Machine-learning estimates, not calculations

We ran surrogate r2SCAN on the interstitial C atom carrying total charge +4 in bixbyite In2O3 and found that its diffusion barrier is 1.71 eV. When Ru_i in the +2 charge state in rhombohedral YOF is calculated with ML-estimated r2SCAN, the migration energy is 2.67 eV.